These calculated values have been blurred a little, so none is exact.

Evaluating the E(solute at interface) − E(solute in bulk InP) for As- or P-site Se at the In$_{0.5}$Ga$_{0.5}$As-on-InP(001) interface (1.43×10¹⁴ per cm²) with approximate HSE06 hybrid DFT gives -0.03 eV.
Next is As- or P-site C at the In$_{0.5}$Al$_{0.5}$As-on-InP(001) interface (1.43×10¹⁴ per cm²), where approximate HSE06 hybrid DFT puts the E(solute at interface) − E(solute in bulk InP) at about -0.32 eV.
Density functional theory with approximate r2SCAN meta-GGA puts the E(solute at interface) − E(solute in bulk GaAs) for As- or P-site Te at the In$_{0.5}$Ga$_{0.5}$P-on-GaAs(001) interface (0.78×10¹⁴ per cm²) at about -0.06 eV.
The E(solute at interface) − E(solute in bulk Al$_{0.5}$Ga$_{0.5}$As) obtained with approximate r2SCAN meta-GGA for Al- or Ga-site Zn at the Al$_{0.5}$Ga$_{0.5}$As-on-GaAs(001) interface (1.56×10¹⁴ per cm²) is -0.05 eV.
Approximate r2SCAN meta-GGA segregation energy from bulk Si for interstitial fluorine at the interface of Si$_{0.75}$Ge$_{0.25}$ grown on (110)-oriented silicon (1.19×10¹⁴ per cm²) (remark: the alloy is an ordered stand-in): -0.06 eV.
The predicted E(solute at interface) − E(solute in bulk In$_{0.5}$Ga$_{0.5}$As) for Ga- or In-site Ge at the In$_{0.5}$Ga$_{0.5}$As-on-InP(001) interface (0.72×10¹⁴ per cm²), using approximate r2SCAN meta-GGA, is 0.12 eV.
Evaluating the E(solute at interface) − E(solute in bulk GaN) for Sc in place of Al or Ga at the interface of Al0.25Ga0.75N on GaN(0001) (2.85×10¹⁴ per cm²) with approximate r2SCAN meta-GGA gives about 0.00 eV.
Approximate r2SCAN meta-GGA E(solute at interface) − E(solute in bulk AlAs) for Cu as an interstitial at the interface of AlAs on GaAs(001) (0.78×10¹⁴ per cm²): about -0.05 eV.
Here the E(solute at interface) − E(solute in bulk Si$_{0.5}$Ge$_{0.5}$) for interstitial oxygen at the interface of Si$_{0.5}$Ge$_{0.5}$ grown on (110)-oriented silicon (1.19×10¹⁴ per cm²) (remark: the alloy is an ordered stand-in) is given by approximate r2SCAN meta-GGA as about 0.1 eV.
Using approximate HSE06 hybrid DFT, we find that the E(solute at interface) − E(solute in bulk In$_{0.5}$Al$_{0.5}$As) for Mn in place of Al, Ga or In at the interface of In0.5Al0.5As on In0.5Ga0.5As(001) (1.44×10¹⁴ per cm²) is -0.03 eV.
If you need the E(solute at interface) − E(solute in bulk Si$_{0.5}$Ge$_{0.5}$) for the Si$_{0.5}$Ge$_{0.5}$/Si(110) heterojunction with Ga on an interfacial Ge or Si site (0.6×10¹⁴ per cm²) (remark: the alloy is an ordered stand-in), approximate r2SCAN meta-GGA gives 0.09 eV.
With approximate HSE06 hybrid DFT, the segregation energy from bulk Si for phosphorus substituted for germanium or silicon at the interface of Ge grown on Si(001) (1.69×10¹⁴ per cm²) is 0.0 eV.
The entry for Sc replacing Ga at the interface between InAs and the GaSb(001) substrate (1.33×10¹⁴ per cm²) records the approximate r2SCAN meta-GGA E(solute at interface) − E(solute in bulk GaSb) as about -0.23 eV.
The approximate r2SCAN meta-GGA functional places the segregation energy from bulk Si for substitutional Pb on Ge or Si sites at the Si/Si$_{0.75}$Ge$_{0.25}$(001) heterointerface (1.66×10¹⁴ per cm²) (remark: the alloy is an ordered stand-in) at about -0.04 eV.
